Estimates for ideal, clean interfaces

Task: estimate the surrogate r2SCAN+rVV10 result for a Sn (100)/O-terminated PtCoO2 (0001) (delafossite structure) stack (remark: this method has passed no lab check, and failed one on pairs that react).
Answer: work of separation 2.5 J/m²

Q: What does surrogate r2SCAN+rVV10 give for the hexagonal YSi2 (10-10)/cubic ScAs (100) interface?
A: The work of separation is 1 J/m².

Task: estimate the surrogate r2SCAN+rVV10 result for the face-centered cubic Au (111)/trigonal CaZn2P2 (0001) interface (remark: this method failed a lab check: work of separation).
Answer: work of separation 1.3 J/m²

Task: estimate the surrogate r2SCAN+rVV10 result for the Co2Si-type Ni2Ge (100)/cubic SrMg (100) interface.
Answer: work of separation 2.2 J/m²

Task: estimate the surrogate r2SCAN+rVV10 result for Pmc21 AlGaN2(010) [wurtzite (10-10)] on C2/c LiTa3O8(010).
Answer: work of separation 2 J/m²

Q: What does surrogate r2SCAN+rVV10 give for the hexagonal Cd (0001)/face-centered cubic Au (110) interface?
A: The work of separation is 2 J/m².

Q: What does surrogate r2SCAN+rVV10 give for the B2 TmTl (111)/hexagonal Li3As (10-10) interface (remark: this method failed a lab check: work of separation)?
A: The work of separation is 1.2 J/m².

Task: estimate the surrogate r2SCAN+rVV10 result for the B2 ThTe (110)/tetragonal Ti5Se4 (100) interface.
Answer: work of separation 0.9 J/m²

Task: estimate the surrogate r2SCAN+rVV10 result for a Ni (001)/Hf-terminated HfB2 (0001) (aluminium diboride structure) stack (remark: this method has passed no lab check, and failed one on pairs that react).
Answer: work of separation 5.4 J/m²

Q: What does surrogate r2SCAN+rVV10 give for the β-Co (100)/tetragonal Ti5Se4 (110) interface?
A: The work of separation is 2 J/m².

Q: What does surrogate r2SCAN+rVV10 give for the A15 Cr3Si (100)/rhombohedral BiAlO3 (11-20) interface (remark: this method failed a lab check: work of separation)?
A: The work of separation is 2.2 J/m².

Q: What does surrogate r2SCAN+rVV10 give for the cubic LaZn (110)/tetragonal Hf3Te2 (001) interface?
A: The work of separation is 1.1 J/m².

Task: estimate the surrogate r2SCAN+rVV10 result for Pnma NiSi(011) on P63/mmc Ta2GaC(0001).
Answer: work of separation 4.8 J/m²

Task: estimate the surrogate r2SCAN+rVV10 result for the tetragonal NbP (001)/trigonal Te (10-10) interface (remark: this method failed a lab check: work of separation).
Answer: work of separation 3.1 J/m²

Task: estimate the surrogate r2SCAN+rVV10 result for the cubic TiIr3 (100)/tetragonal Hf2Si (211) interface.
Answer: work of separation 5.7 J/m²

Q: What does surrogate r2SCAN+rVV10 give for NiAl(110) on Hf-ended HfB2(0001) (aluminium diboride structure) (remark: this method has passed no lab check, and failed one on pairs that react)?
A: The work of separation is 4.2 J/m².

Task: estimate the surrogate r2SCAN+rVV10 result for the orthorhombic PdGe (011)/cubic Tl2PtCl6 (111) interface (remark: this method failed a lab check: work of separation).
Answer: work of separation 0.6 J/m²

Task: estimate the surrogate r2SCAN+rVV10 result for Fm-3m Pt(100) on Cmcm Ta3N5(001) (remark: this method failed a lab check: work of separation).
Answer: work of separation 2.4 J/m²

Task: estimate the surrogate r2SCAN+rVV10 result for an Ag (111)/Y2SiO5 (001) (X2 oxyorthosilicate structure) stack (remark: this method failed a lab check: a work of adhesion's change between two substrates).
Answer: work of separation 0.7 J/m²

Task: estimate the surrogate r2SCAN+rVV10 result for R-3c FeBO3(10-11) on P63/mmc MoS2(0001).
Answer: work of separation 0.4 J/m²

Task: estimate the surrogate r2SCAN+rVV10 result for P4/nmm CuMnAs(100) on I4/mmm Pt2Si(112).
Answer: work of separation 2.5 J/m²

Q: What does surrogate r2SCAN+rVV10 give for I41/a CaWO4(001) on P-421m BaTe3(001)?
A: The work of separation is 0.3 J/m².

Task: estimate the surrogate r2SCAN+rVV10 result for the TiSi2 (001) [Cmcm]/rhombohedral Bi4Te3 (10-11) interface (remark: this method failed a lab check: work of separation).
Answer: work of separation 1.2 J/m²

Q: What does surrogate r2SCAN+rVV10 give for the trigonal Ti6O (0001)/cubic SrO (100) interface (remark: this method failed a lab check: work of separation)?
A: The work of separation is 1.3 J/m².